These calculated values have been blurred a little, so none is exact.

[approximate DFT-HSE06] The transition level below conduction band (+1/-1) for Li on Zn's site next to N on Se's site in zinc-blende ZnSe (F-43m) (remark: the host may rearrange around Li_Zn–N_Se(+1)) is about 2.07 eV.
According to approximate DFT-r2SCAN, the transition level above valence band (0/-1) for the complex formed by Cl substituting for Se and a W vacancy (ClSe–VW) in 2H-tungsten diselenide equals about 0.4 eV.
The predicted hole barrier from the first layer into the second for the interface of KSb0.5Ta0.5O3 with LaGaO3, pseudomorphic on LaGaO3(001), using approximate dielectric-dependent hybrid + spin-orbit coupling, is -0.37 eV.
For Te(10-10) [P3_121] on MgSiAs2(001) [I-42d], the conduction offset (film less substrate) at the approximate r2SCAN+rVV10 with HSE06 band edges level of theory is about -1.00 eV.
In the case of Sc replacing Al, Ga or In at the interface of In0.5Al0.5P grown on (001) In0.5Ga0.5P (1.55×10¹⁴ atoms/cm²), the partition energy (inside In0.5Al0.5P less inside In0.5Ga0.5P) from approximate DFT-HSE06 is 0.03 eV.
We consider N on O's site next to a vacancy of O in wurtzite ZnO (P63mc), for which the approximate PBE0 transition level above valence band (+2/+1) is 1.4 eV.
Entry for the complex formed by N substituting for O and Ta substituting for Hf (NO–TaHf) in HfO2 (hafnium oxide) (Pca2_1) (remark: some electrons of N_O–Ta_Hf(-4) may be the host's own; some electrons of N_O–Ta_Hf(-5) may be the host's own; N_O–Ta_Hf(-5) may not be converged): approximate DFT-HSE06 transition level above valence band (-4/-5) = about 5.70 eV.
Approximate HSE06 + spin-orbit coupling segregation energy from the bulk for the antimony impurity occupying germanium site 3 in plane 4, surrounded by 2 Ge and 2 Si, at an amorphous Ti0.50(Si,Ge)0.50 contact on Si0.5Ge0.5 (sample 22): about -0.59 eV.
For a system consisting of In(101) [I4/mmm] grown on Co2MnSi(111) [Fm-3m], the approximate r2SCAN+rVV10 work of separation is 3.0 J/m².
Modelling the complex formed by Si substituting for Hf and Ta substituting for Hf (SiHf–TaHf) in HfO2 (hafnium oxide) (Pca2_1) (remark: some electrons of Si_Hf–Ta_Hf(-6) may be the host's own; Si_Hf–Ta_Hf(-6) may not be converged; the host may rearrange around Si_Hf–Ta_Hf(-6)) with approximate DFT-r2SCAN, one finds that the metastable transition level above valence band (-5/-6) is 5.28 eV.
